# A fitted model's guesses (not first-principles results)

| compound | functional | remark | electron barrier from the first layer into the second [eV] |
|---|---|---|---|
| junction between Bi0.5La0.5InO3 and Y0.5La0.5LuO3, strained to KTa0.5Sb0.5O3 (001) | an ML model of a dielectric-dependent hybrid with spin–orbit coupling | this method failed a lab check | 2.17 |